{"compound": "Al1 B2 Mo1 O6", "space_group": "Pnn2", "method": "ML-r²SCAN+U shifted to the HSE06 gap", "onset of direct absorption at 1 per μm [eV]": 4.3}
{"compound": "Ag2MgSnSe4", "space_group": "I-4", "method": "ML-r²SCAN shifted to the HSE06 gap", "onset of direct absorption at 1 per μm [eV]": 1.4}
{"compound": "lithium titanium cobalt germanide LiTiCoGe", "space_group": "F4̄3m", "method": "ML-r²SCAN shifted to the HSE06 gap", "onset of direct absorption at 1 per μm [eV]": 2.4}
{"compound": "potassium scandium rhodium oxide K₃Sc₂RhO₆", "space_group": "C2/m", "method": "ML-r²SCAN shifted to the HSE06 gap", "onset of direct absorption at 1 per μm [eV]": 4.1}